- BGaO3/GaN: ML-r2SCAN with hybrid band edges (remark: a learned potential made the glass; this method failed a lab check) conduction band offset (CBO, BGaO3 relative to GaN) 2.1 eV
- Nb0.9Ga0.1O2.4/Ge: ML-r2SCAN with hybrid band edges (remark: a learned potential made the glass; this method failed a lab check) conduction band offset (CBO, Nb0.9Ga0.1O2.4 relative to Ge) 1.1 eV